Surrogate-model predictions

estimated HSE06 predicts that interstitial Ga next to interstitial Ga in wurtzite GaN has a defect-pair binding energy for Ga_i(+1) + Ga_i(+1) + e⁻ → Ga_i–Ga_i(+1) of 1 eV. surrogate HSE06 gives a nearest-neighbor pair of substitutional Ti on the Mo sublattice and Hf substituting for Mo in 2H-MoS2 (P63/mmc) a stabilization energy of the pair in Hf_Mo(0) + Ti_Mo(0) → Hf_Mo–Ti_Mo(0) of 0.17 eV. estimated HSE06 gives the nearest-neighbour pair of Sn on the Al sublattice and Zr on the Al sublattice in alpha-Al2O3 (R-3c) a binding energy of the -2 complex of 1.04 eV. ML-estimated HSE06 predicts that one Cr atom in an interstitial position adjacent to the Co interstitial in silicon has a Fermi-level-dependent binding energy at the conduction band's bottom of 0.58 eV.